Estimated by a model fitted to DFT

{"compound": "Ir3Ge7(110) [Im-3m] on top of Mg2Ge(110) [Fm-3m]", "method": "surrogate r2SCAN+rVV10", "remark": "this method failed a lab check: work of separation", "interfacial work of separation [J/m^2]": 1.87}
{"compound": "Fd-3m ZrMo2(110) on Pm-3n Nb3Te(110)", "method": "surrogate r2SCAN+rVV10", "interfacial work of separation [J/m^2]": 6.37}
{"compound": "Fd-3m LuIr2(100) on R-3m GeSb2Te4(0001)", "method": "surrogate r2SCAN+rVV10", "remark": "this method failed a lab check: work of separation", "interfacial work of separation [J/m^2]": 1.59}
{"compound": "Pm-3m LaMg(110) on Fm-3m Ir(110)", "method": "surrogate r2SCAN+rVV10", "interfacial work of separation [J/m^2]": 4.64}